# Learned estimates of DFT results for known or invented materials (not first-principles results)

TaW/SiO<sub>2</sub> gate stack / ML-DFT (r2SCAN) (remark: a learned potential made the glass) / unrelaxed work of adhesion: 2.35 J/m^2
crystalline CuIr/HfO<sub>2</sub> gate stack, with 4.5 O/nm² at the interface / ML-DFT (r2SCAN) (remark: a learned potential made the glass) / unrelaxed work of adhesion: 1.99 J/m^2
Os<sub>3</sub>Ni/SiO<sub>2</sub> gate stack / ML-DFT (r2SCAN) (remark: a learned potential made the glass) / unrelaxed work of adhesion: 0.80 J/m^2
AlSi<sub>3</sub>/Al<sub>2</sub>O<sub>3</sub> gate stack, with 7 O/nm² at the interface / ML-DFT (r2SCAN) (remark: a learned potential made the glass) / unrelaxed work of adhesion: 2.55 J/m^2
Bi<sub>3</sub>Co/Al<sub>2</sub>O<sub>3</sub> gate stack / ML-DFT (r2SCAN) (remark: a learned potential made the glass) / unrelaxed work of adhesion: 0.17 J/m^2
VNi/HfSiO<sub>4</sub> gate stack, with 2 O/nm² at the interface / ML-DFT (r2SCAN) (remark: a learned potential made the glass) / unrelaxed work of adhesion: 1.71 J/m^2
crystalline Tl/HfO<sub>2</sub> gate stack, with 2 O/nm² at the interface / ML-DFT (r2SCAN) (remark: a learned potential made the glass) / unrelaxed work of adhesion: 1.59 J/m^2
crystalline Ti<sub>3</sub>Nb/ZrO<sub>2</sub> gate stack / ML-DFT (r2SCAN) (remark: a learned potential made the glass) / unrelaxed work of adhesion: 4.70 J/m^2
La<sub>3</sub>Ni/Al<sub>2</sub>O<sub>3</sub> gate stack, with 2 O/nm² at the interface / ML-DFT (r2SCAN) (remark: a learned potential made the glass) / unrelaxed work of adhesion: 3.29 J/m^2
largely disordered BaZr/ZrO<sub>2</sub> gate stack / ML-DFT (r2SCAN) (remark: a learned potential made the glass) / unrelaxed work of adhesion: 3.47 J/m^2
crystalline Cu<sub>3</sub>Pd/Al<sub>2</sub>O<sub>3</sub> gate stack, with 2 O/nm² at the interface / ML-DFT (r2SCAN) (remark: a learned potential made the glass) / unrelaxed work of adhesion: 1.66 J/m^2
CuHf/ZrO<sub>2</sub> gate stack / ML-DFT (r2SCAN) (remark: a learned potential made the glass) / unrelaxed work of adhesion: 3.78 J/m^2
Y3Zr on amorphous HfO2 / ML-DFT (r2SCAN) (remark: a learned potential made the glass) / unrelaxed work of adhesion: 3.88 J/m^2
CoPt/HfO<sub>2</sub> gate stack / ML-DFT (r2SCAN) (remark: a learned potential made the glass) / unrelaxed work of adhesion: 1.79 J/m^2
FeNi on amorphous ZrO2 / ML-DFT (r2SCAN) (remark: a learned potential made the glass) / unrelaxed work of adhesion: 1.96 J/m^2
largely disordered Os<sub>3</sub>Hf/HfO<sub>2</sub> gate stack, with 7 O/nm² at the interface / ML-DFT (r2SCAN) (remark: a learned potential made the glass) / unrelaxed work of adhesion: 3.56 J/m^2
largely disordered Al<sub>3</sub>Cu/Al<sub>2</sub>O<sub>3</sub> gate stack / ML-DFT (r2SCAN) (remark: a learned potential made the glass) / unrelaxed work of adhesion: 1.80 J/m^2
AuOs/HfO<sub>2</sub> gate stack, with 7 O/nm² at the interface / ML-DFT (r2SCAN) (remark: a learned potential made the glass) / unrelaxed work of adhesion: 2.38 J/m^2
largely disordered Zr<sub>3</sub>Ni/ZrO<sub>2</sub> gate stack / ML-DFT (r2SCAN) (remark: a learned potential made the glass) / unrelaxed work of adhesion: 4.34 J/m^2
Ru<sub>3</sub>Ta/SiO<sub>2</sub> gate stack / ML-DFT (r2SCAN) (remark: a learned potential made the glass) / unrelaxed work of adhesion: 1.16 J/m^2
AgCu/HfO<sub>2</sub> gate stack / ML-DFT (r2SCAN) (remark: a learned potential made the glass) / unrelaxed work of adhesion: 0.73 J/m^2
crystalline TaIrN<sub>2</sub>/Al<sub>2</sub>O<sub>3</sub> gate stack, with 7 O/nm² at the interface / ML-DFT (r2SCAN) (remark: a learned potential made the glass) / unrelaxed work of adhesion: 3.29 J/m^2
ScLu on amorphous HfSiO4 / ML-DFT (r2SCAN) (remark: a learned potential made the glass) / unrelaxed work of adhesion: 3.68 J/m^2
PdW/HfSiO<sub>4</sub> gate stack, with 2 O/nm² at the interface / ML-DFT (r2SCAN) (remark: a learned potential made the glass) / unrelaxed work of adhesion: 1.22 J/m^2
TiZn/Al<sub>2</sub>O<sub>3</sub> gate stack / ML-DFT (r2SCAN) (remark: a learned potential made the glass) / unrelaxed work of adhesion: 1.82 J/m^2
crystalline Zr<sub>3</sub>Os/HfO<sub>2</sub> gate stack / ML-DFT (r2SCAN) (remark: a learned potential made the glass) / unrelaxed work of adhesion: 3.83 J/m^2
Al3Ag on amorphous SiO2 / ML-DFT (r2SCAN) (remark: a learned potential made the glass) / unrelaxed work of adhesion: 0.62 J/m^2
largely disordered PtTl/HfO<sub>2</sub> gate stack, with 4.5 O/nm² at the interface / ML-DFT (r2SCAN) (remark: a learned potential made the glass) / unrelaxed work of adhesion: 2.10 J/m^2
crystalline MoNbN<sub>2</sub>/ZrO<sub>2</sub> gate stack / ML-DFT (r2SCAN) (remark: a learned potential made the glass) / unrelaxed work of adhesion: 2.32 J/m^2
Ba<sub>3</sub>Ni/Al<sub>2</sub>O<sub>3</sub> gate stack / ML-DFT (r2SCAN) (remark: a learned potential made the glass) / unrelaxed work of adhesion: 2.21 J/m^2
crystalline Pt<sub>3</sub>Nb/HfO<sub>2</sub> gate stack / ML-DFT (r2SCAN) (remark: a learned potential made the glass) / unrelaxed work of adhesion: 3.00 J/m^2
crystalline NbVC<sub>2</sub>/Al<sub>2</sub>O<sub>3</sub> gate stack / ML-DFT (r2SCAN) (remark: a learned potential made the glass) / unrelaxed work of adhesion: 1.02 J/m^2